film of cubic indium phosphide (110) on rhombohedral AgScO2(01-12) / ML-r2SCAN+rVV10 with HSE06 band edges / VBM of InP relative to AgScO2: 1.25 eV